Surrogate-model predictions for possibly hypothetical materials (not first-principles results):

## interface between Tl3Y and a-Al2O3
ML-DFT (r2SCAN) results
remark: a learned potential made the glass; this method failed a lab check
effective work function: 3.60 eV

## Ba2MgAl2S6 (space group C2/m), (131) surface, from the bulk band edges
ML-DFT (r2SCAN) results
ionization potential: 5.43 eV

## Ru (0001) bonded to NbB (010)
ML-r2SCAN+rVV10 results
remark: this method failed a lab check
reversible work per unit area to separate the interface into two free surfaces: 5.09 J/m^2

## AGS (space group I-42d, #122), (110)-oriented surface
ML-RPBE results
E_ad of S using RPBE: 0.79 eV

## CaHBr (space group P4/nmm)
ML-hybrid DFT (HSE06) results
high-frequency relative permittivity: 3.69

## LaGeP2 (space group P4/mbm, #127), (112)-oriented surface
ML-r2SCAN+rVV10 results
workfunction: 3.84 eV

## TlGdP2S6 (space group P21, #4), N dopant on a S site
ML-r2SCAN with HSE06 band edges results
remark: further charges may be stable
(0/−) CTL above the VBM: 0.72 eV

## β-(AlxGa1−x)2O3 (x = 0.375)–β-Al1.25In0.25Ga0.5O3 heterointerface, pseudomorphic on β-Lu2O3(010)
an ML model of a dielectric-dependent hybrid + spin-orbit coupling results
remark: this method failed a lab check
E_v(β-Al0.75Ga1.25O3) - E_v(β-Al1.25In0.25Ga0.5O3): 0.18 eV

## Cd3ZnSe4 (space group P-43m), (110) surface
ML-DFT (r2SCAN) results
surface formation energy: 0.39 J/m^2

## Sb2Te2S bilayer
ML-r2SCAN+rVV10 results
remark: this method failed a lab check
energy per unit area required to separate the layers: 0.308 J/m^2

## ordered Ba0.25Ca0.75PdO3 (space group P1, #1)
ML-DFT (r2SCAN) results
G: 52 GPa

## PbGe5O12 (space group P2, #3), (111)-oriented surface, from the bulk band edges
ML-r2SCAN+U results
ionization potential: 8.20 eV

## Rb2AuNbTe4 (space group Fddd, #70)
ML-DFT (r2SCAN) results
r2SCAN electronic dielectric constant: 6.37

## La3Ag2Au9 (space group Immm)
ML-DFT (r2SCAN) results
electron-phonon resistivity at 300 K: 41.0 micro-ohm cm

## LiMn2In (space group P4/mmm, #123)
ML-DFT (r2SCAN) results
estimated VBM–CBM gap: 0.00 eV

## InxAl1−xSb (x = 0.1875)–ZnTe heterointerface, pseudomorphic on GaSb(110)
ML-HSE06 + spin-orbit coupling results
remark: this method failed a lab check
E_v(In0.1875Al0.8125Sb) - E_v(ZnTe): 0.60 eV

## hexagonal Ti2AlC (0001) deposited on hexagonal MoSe2 (0001)
ML-r2SCAN+rVV10 with HSE06 band edges results
remark: this method failed a lab check
Schottky barrier Φ_n: 0.60 eV

## Rh5Ga2Al (space group Pbam, #55)
ML-r2SCAN, quasi-harmonic to first order results
r2SCAN-calculated average linear thermal expansivity at T = 300 K: 9.3 10⁻⁶/K

## amorphous Ir79Li21 oxide
ML-r2SCAN+rVV10 results
remark: a learned potential made the glass
ρ: 8.09 g/cm³

## GaB4As5 (space group I-4), B migration by the interstitial mechanism, charge: 2, path: the easiest
ML-HSE06 on a learned potential's paths results
migration energy ΔE_m: 0.70 eV

## CaMgGaSiAs (space group P3m1, #156), O dopant on an As site
ML-hybrid DFT (HSE06) results
remark: further charges may be stable
(+/0) CTL above the VBM: 0.44 eV

## CsDy3Se5 (space group Pnma, #62), temperature: 300
ML-r2SCAN+rVV10 results
r2SCAN-BTE orientationally averaged lattice thermal conductivity at 300 K in the isotopically pure limit: 1.08 W m-1 K-1

## amorphous Mg6Se8S86 (at.%)
ML-r2SCAN with HSE06's shift results
remark: a learned potential made the glass; this method failed a lab check
estimated Tauc bandgap E_g: 2.31 eV

## In0.1875Ga0.8125As0.5625Sb0.4375/GaAs0.125Sb0.875 on InP(001)
ML-HSE06 + spin-orbit coupling results
remark: this method failed a lab check
E_v(In0.1875Ga0.8125As0.5625Sb0.4375) - E_v(GaAs0.125Sb0.875): -0.34 eV